Surrogate-model predictions

At the ML-r2SCAN level, Cu(i) with charge -1 in BN (P63/mmc) (hexagonal) shows a migration barrier of 0.15 eV.

According to ML-HSE06, a nearest-neighbor pair of a F interstitial and a vacant Zr site in HfZrO4 (Pc) (an ordered alloy) (remark: shallow levels aren't counted) has an energy of the 0/-1 transition above the valence band top of 1.07 eV.

At the ML-estimated HSE06 level, a Si atom occupying an Y lattice site next to vanadium in an interstitial position in cubic yttrium(III) oxide (Ia-3) shows a complex binding energy for Si_Y^{+} + vanadium_i^{3+} → (Si_Y-vanadium_i)^{4+} (positive if bound) of 0.59 eV.

At the ML-predicted HSE06 level, Cl at a site normally held by C directly beside the Al_C substitutional defect in C (Fd-3m) (remark: shallow levels aren't counted) shows a transition level above valence band (-1/-2) of 4.98 eV.